A fitted model's guesses for materials that may not exist (not simulated directly):

A dilute Y dopant in hexagonal ruthenium metal (Ru) (P63/mmc, #194) was studied in ML-DFT-r2SCAN, where its solution energy E_sol (elemental solute reference) equals 1.63 eV.
Within ML-DFT-r2SCAN, the amorphous HfO2–LaTi interface (remark: a learned potential made the glass) is found to have an ideal work of separation with unrelaxed surfaces of 3.21 J m⁻².
Within an ML model of a dielectric-dependent hybrid+SOC, the β-Al1.25In0.5Ga0.25O3/β-(Al0.75Ga0.25)2O3 heterojunction, coherently strained to (−201)-oriented β-Ga2O3 (remark: this method failed a lab check) is found to have a CBO (β-Al1.5Ga0.5O3 relative to β-Al1.25In0.5Ga0.25O3) of 0.58 eV.
Within ML-r2SCAN+rVV10 with HSE06 band edges, a hexagonal VB2(10-11) contact to B3 AlSb(110) (remark: this method failed a lab check) is found to have a φBn of 0.77 eV.
AgBiSnS3 (P21/m) was studied in ML-DD-r2SCANH with spin-orbit coupling, where its estimated band gap equals 1.26 eV.
tetragonal MgRu2Si2 (P4/mbm, #127) was studied in ML-DFT-r2SCAN, where its G equals 88 GPa.
trigonal C2Ca2Ru (P-3m1, #164) was studied in ML-DFT-r2SCAN, where its G equals 28.1 GPa.
hexagonal AuSn(10-10) deposited on rock-salt NbN(100) was studied in ML-r2SCAN+rVV10 (remark: this method failed a lab check), where its work of separation per unit area equals 1.20 J m⁻².
the trigonal As2Cr2NaS4 (11-22) surface (P-3m1, #164) was studied in ML-DFT-PBEsol, where its WF equals 4.81 eV.
hexagonal MoSc6Zn2 (P-62m, #189) was studied in ML-DFT-r2SCAN, where its formation energy equals -0.12 eV atom⁻¹.
gallium strontium oxynitride glass (Sr/(Ga+Sr) = 0.45, N/(N+O) = 0.3) was studied in ML-DFT-HSE06 (remark: a learned potential made the glass), where its estimated Eg (with band tails) equals 3.02 eV.
Within ML-r2SCAN+rVV10 with HSE06 band edges, the interface between Cu(001) and HfGeO4(112) is found to have a φBn of 2.85 eV.
the amorphous SiO2–La3Al interface was studied in ML-DFT-r2SCAN (remark: a learned potential made the glass; this method failed a lab check), where its eWF equals 3.14 eV.
W and Zr on each other's sites in Zr3W3C (Fd-3m) (charge: 0) was studied in ML-DFT-r2SCAN, where its swap energy ΔE_swap for two nearby atoms equals 2.03 eV.
Within ML-DFT-r2SCAN, hexagonal O26Si4Sr3Ta6 (P-62m, #189) is found to have a CBM effective mass of 0.94 mₑ.
Within ML-DD-RSH-CAM, Np substituting for Cd (Np_Cd) in tetragonal Cd3Te4Zn (I-42m, #121) (remark: further charges may be stable) is found to have an ε(+/0) − Ev of 0.84 eV.
Within ML-r2SCAN+rVV10 with HSE06 band edges, the cubic CdTe(111)A/monoclinic ZnAs2(100) heterojunction is found to have a VBO (CdTe relative to ZnAs2) of -0.50 eV.
amorphous Ga44Se33S23 was studied in ML-r2SCAN+rVV10 (remark: a learned potential made the glass), where its Young's modulus equals 45.1 GPa.
PbHf0.75Sn0.25O3/PbTiO3 on K0.5Na0.5NbO3(001) was studied in an ML model of a dielectric-dependent hybrid+SOC (remark: this method failed a lab check), where its CBO (PbTiO3 relative to PbHf0.75Sn0.25O3) equals -0.30 eV.
P-43m Cu3VS4(110) on Pm-3m LaAlO3(100), fit 2 was studied in ML-r2SCAN+rVV10 (remark: this method failed a lab check), where its work of separation per unit area equals 1.22 J m⁻².
Within ML-DFT-r2SCAN, orthorhombic Fe2Ge3Tm3 (Cmcm, #63) is found to have a G of 63 GPa.
the hexagonal AlMg2N (10-10) surface (P63/mmc, #194) was studied in an ML model of the study of adsorption in HSE06+D4 (starting from r2SCAN+rVV10's structures), where its adsorption energy ΔE_S calculated with HSE06+D4 equals -2.26 eV.
Within ML-r2SCAN with hybrid band edges, the amorphous Si0.6P0.4O2.2/Ge heterojunction (remark: a learned potential made the glass; this method failed a lab check) is found to have a conduction-band offset ΔEc (Si0.6P0.4O2.2 relative to Ge) of 4.45 eV.
Within ML-r2SCAN+rVV10, Im-3m Li(100) on P21/c LaVO4(011) (remark: this method failed a lab check) is found to have a work of separation per unit area of 1.20 J m⁻².